Predictions of a model fitted to DFT for possibly hypothetical materials (not calculations)

With ML-r²SCAN, we obtain for Sc2Ba3O5Te (space group P4/mmm) a ν of the strongest IR band of 301 cm-1.
With ML-r²SCAN, we obtain for GaScP2 (space group I-42d) a ν of the strongest IR band of 351 cm-1.
Calculations on Tl2PdBr4Cl2 (space group P21/c) with ML-r²SCAN+rVV10 and r²SCAN yield a ν of the strongest IR band of 257 cm-1.
Calculations on CaAgIrSe3 (space group P21/m) with ML-r²SCAN yield a ν of the strongest IR band of 173 cm-1.
With ML-r²SCAN, we obtain for Zn2Mg2SrO5 (space group P1) a ν of the strongest IR band of 439 cm-1.
Calculations on NiCs2H6 (space group Fm-3m) with ML-r²SCAN yield a ν of the strongest IR band of 1598 cm-1.
Calculations on AlMgLa3S7 (space group P63) with ML-r²SCAN yield a ν of the strongest IR band of 234 cm-1.
Calculations on Zn4V2Ba7Te3O13 (space group P-1) with ML-r²SCAN yield a ν of the strongest IR band of 700 cm-1.
Calculations on CdBr2 (space group P-1) with ML-r²SCAN+U+rVV10 and HSE06 yield a ν of the strongest IR band of 125 cm-1.
Calculations on GaCoSeS6 (space group P42nm) with ML-r²SCAN+U yield a ν of the strongest IR band of 299 cm-1.
With ML-r²SCAN+U and HSE06, we obtain for PdBa2TeO6 (space group P1) a ν of the strongest IR band of 564 cm-1.
With ML-r²SCAN, we obtain for Ba2SnOF6 (space group Cc) a ν of the strongest IR band of 594 cm-1.
Calculations on Zn5OS4 (space group P3m1) with ML-r²SCAN+rVV10 and r²SCAN yield a ν of the strongest IR band of 302 cm-1.
With ML-r²SCAN+rVV10 and r²SCAN, we obtain for Hg2V9MgTe8O3 (space group Cmcm) a ν of the strongest IR band of 471 cm-1.
With ML-r²SCAN+rVV10 and r²SCAN, we obtain for YScSe3 (space group Pnma) a ν of the strongest IR band of 204 cm-1.
With ML-r²SCAN+rVV10 and r²SCAN, we obtain for HgAl4MgBr16 (space group Cmcm) a ν of the strongest IR band of 409 cm-1.
With ML-r²SCAN+U and HSE06, we obtain for Ti4ZnO8 (space group P1) a ν of the strongest IR band of 370 cm-1.
Calculations on Ir2Sr5O10 (space group C2221) with ML-PBEsol+U yield a ν of the strongest IR band of 583 cm-1.
With ML-r²SCAN, we obtain for Zr2O(AsO4)2 (space group Cmce) a ν of the strongest IR band of 753 cm-1.
Calculations on Cd8Zn2Be3Mg12Se25 (space group P-42m) with ML-r²SCAN+rVV10 and r²SCAN yield a ν of the strongest IR band of 361 cm-1.
Calculations on Li2Nd2O2TeS (space group P4mm) with ML-r²SCAN yield a ν of the strongest IR band of 347 cm-1.
With ML-r²SCAN, we obtain for AlGaZnS4 (space group I-4) a ν of the strongest IR band of 412 cm-1.
With ML-r²SCAN+rVV10 and r²SCAN, we obtain for Zn14CdHgSe8S8 (space group P-42m) a ν of the strongest IR band of 243 cm-1.
With ML-r²SCAN+U and HSE06, we obtain for Al3In3Co5TeO18 (space group P4212) a ν of the strongest IR band of 497 cm-1.
Calculations on Ag2SrSiTe3S (space group P1) with ML-r²SCAN+rVV10 and r²SCAN yield a ν of the strongest IR band of 487 cm-1.
With ML-r²SCAN and HSE06, we obtain for AlNiY3S7 (space group P63) a ν of the strongest IR band of 275 cm-1.
With ML-r²SCAN+U and HSE06, we obtain for CeLaO2Cl2 (space group P4mm) a ν of the strongest IR band of 292 cm-1.
Calculations on Ir2Mo5O10 (space group C2221) with ML-PBEsol+U yield a ν of the strongest IR band of 524 cm-1.
Calculations on AuRbI4 (space group C2/c) with ML-r²SCAN+rVV10 and r²SCAN yield a ν of the strongest IR band of 150 cm-1.
Calculations on ReSi2 (space group Pnnm) with ML-r²SCAN yield a ν of the strongest IR band of 324 cm-1.
Calculations on Fe4AsO12 (space group P1) with ML-r²SCAN+U and HSE06 yield a ν of the strongest IR band of 684 cm-1.
With ML-r²SCAN+rVV10 and r²SCAN, we obtain for In2Mg2S5 (space group P-3m1) a ν of the strongest IR band of 260 cm-1.